Estimated by a model fitted to DFT

When migration of interstitial tantalum in MoS2 in P63/mmc (bulk 2H, charge 0) is calculated with ML-estimated HSE06, the migration energy is 1.61 eV.